Output of a DFT surrogate for possibly hypothetical materials (not first-principles results)

[ML-r²SCAN] Al10Ge2Rh (11-21) surface (space group P321): adsorption energy E_ads of H at the r2SCAN level = -0.3 eV
[ML-RPBE] Mn3Al3Si2 (space group P-1), (132) surface: RPBE adsorption energy of O = -1.3 eV
[an ML model of the study of adsorption in HSE06+D4 (starting from r2SCAN's structures)] CoPd (130) surface (space group Cmcm): energy of adsorption of COOH from the D4-corrected HSE06 hybrid functional = -1.2 eV
[ML-RPBE] Pd19Tl5 (space group Pmmm), (312) surface: ΔE_ads(OH) at the RPBE level = 0.8 eV
[an ML model of the study of adsorption in HSE06 (starting from r2SCAN's structures)] Au12Hf3Mn4Ru3 (10-10) surface (space group R3m): ΔE_O* (HSE06) = -1.0 eV
[ML-r²SCAN] PdAl3 (space group P-3m1), (10-18) surface: adsorption energy E_ads of F at the r2SCAN level = -2.0 eV
[ML-RPBE] Al2Ge (110) surface (space group I4/mcm): RPBE adsorption energy of O = -1.2 eV
[ML-RPBE] CrCuZr (space group P4/nmm), (001) surface: RPBE adsorption energy of Cl = -2.4 eV
[ML-BEEF-vdW, on RPBE's structures] Cl3GaNd3 (10-1) surface (space group P1): BEEF-vdW nitrogen adsorption energy E_ads = -1.1 eV
[ML-r²SCAN] ErP3Pd3Se2 (010) surface (space group Imm2): adsorption energy E_ads of H at the r2SCAN level = -0.2 eV
[ML-BEEF-vdW, on RPBE's structures] Fe2Pd8Zn (001) surface (space group C2/m): BEEF-vdW oxygen adsorption energy E_ads = 1.1 eV
[an ML model of the study of adsorption in HSE06+D4 (starting from r2SCAN+rVV10's structures)] Ni14RhSi (011) surface (space group Pmmm): adsorption energy of sulfur from HSE06 with the D4 dispersion correction = -2.3 eV
[ML-r²SCAN] La6Ti5In6Au3 (space group Pm-3m), (111) surface: adsorption energy E_ads of H at the r2SCAN level = -1.0 eV
[ML-RPBE] Cr2Ge7Mo2U3 (321) surface (space group Pm-3m): ΔE_ads(COOH) at the RPBE level = -1.3 eV
[an ML model of the study of adsorption in HSE06 (starting from r2SCAN's structures)] AlAs3Ga2 (116) surface (space group I-4m2): CO adsorption energy (HSE06) = -0.5 eV
[ML-RPBE] As2ScY (211) surface (space group P4/mmm): ΔE_ads(OH) at the RPBE level = -0.5 eV
[an ML model of the study of adsorption in HSE06 (starting from r2SCAN's structures)] yttrium(III) oxide (11-20) surface (space group R-3c): ΔE_H* (HSE06) = 0.6 eV
[an ML model of the study of adsorption in HSE06+D4 (starting from r2SCAN's structures)] nickel monoxide (110) surface (space group Cmcm): adsorption energy of hydrogen from HSE06 with the D4 dispersion correction = -0.4 eV
[an ML model of the study of adsorption in HSE06+D4 (starting from r2SCAN's structures)] CaP5Th4 (110) surface (space group I4/m): energy of adsorption of CO from the D4-corrected HSE06 hybrid functional = -1.2 eV
[an ML model of the study of adsorption in HSE06+D4 (starting from r2SCAN's structures)] HfHg3 (space group P63/mmc), (10-10) surface: energy of adsorption of CO from the D4-corrected HSE06 hybrid functional = -1.5 eV
[ML-RPBE] InLaPd2 (201) surface (space group Pnma): RPBE adsorption energy of O = -1.2 eV
[ML-RPBE] B2Fe6Ge (130) surface (space group C2/m): RPBE adsorption energy of H = -0.5 eV
[ML-RPBE] GaHf2Si3 (101) surface (space group P-4m2): ΔE_ads(CO) at the RPBE level = -1.1 eV
[ML-RPBE] GeTaTi2 (110) surface (space group P4/mmm): ΔE_ads(CH3) at the RPBE level = -0.1 eV